Predictions of a model fitted to DFT for real and hypothetical materials (not simulated directly)

Crystal & Space group & Theory & Im ε_inter at ħω = 3 eV \\
\hline
Ca6Hf10NbNi & P4/mmm, #123 & ML-r2SCAN & 9.8 \\